Estimates, from a fitted model

Columns: ML-estimated elastic constant C44 [GPa]; ML-estimated formation enthalpy [eV/atom]; ML-estimated mean atomic volume [Å³]
BAu4 = 26.3, 0.15, 15.32
Si1.6Ge1.4Bi4O12 = 48.7, -1.9, 14.24
W3N2 = 137, -0.25, 11.18
Li0.36K0.04CoO2 = 32.6, -1.4, 10.27
Ti(WO4)2 (space group P2_13) = 28.5, -2.5, 16.60
LuVNi2N2O3 = 65, -1.6, 11.11
O22Re = 4.24, -0.09, 14.95
CuAgBr3 = 6.7, -0.51, 25.1
ordered Rb0.5K0.5F = 10.7, -2.9, 20.6
AlS = 10.4, -1.2, 20.9
SrCa2V2O8 (space group R-3m) = 35.1, -3.0, 13.36
NiAg4 = 49.0, 0.11, 15.79
Nd2C2O7 (space group Fd-3m) = 43.6, -2.8, 12.29
Nb0.94Pd0.06 = 25.8, -0.05, 17.73
FeCu2Si = 101, -0.12, 11.65
Tl0.08Cs0.92NiCl3 = 6.3, -1.6, 26.4
Mo0.7Ru0.3 (space group P6_3/mmc) = 83, 0.04, 14.97
NaCd13 = 18.7, -0.03, 22.4
LiCaF3 = 45.2, -3.8, 11.06
Re0.91Fe0.09 = 175, -0.04, 14.41
Mn15Ge26 = 52, -0.09, 14.87
Re0.25Tc0.75 = 128, -0.06, 14.40
C3N = 8.5, 0.19, 11.20
Na0.94Ti0.21Ni0.79O2 = 56, -1.8, 10.30
TiRu2AlC2 = 105, -0.41, 11.60
Ti3Al7 = 92, -0.42, 15.95
LaNa2 = 6.0, 0.04, 39.7
Cs2AgErBr6 = 7.8, -1.9, 34.7
Pr0.1Y1.9O3 = 72, -3.9, 15.05
Na0.3Li0.7 = 6.2, -0.01, 26.5
In3Ge = 12.8, -0.03, 24.5
Al0.86Y0.14N = 91, -1.6, 11.23